Q: What does ML-r²SCAN+rVV10 give for HfFe4GeO8 (Cm, no. 8)?
A: The max. atomic moment is 3.4 μ_B.

Q: What does ML-r²SCAN+U give for NaCoHP2O7 (P1)?
A: The max. atomic moment is 2.6 μ_B.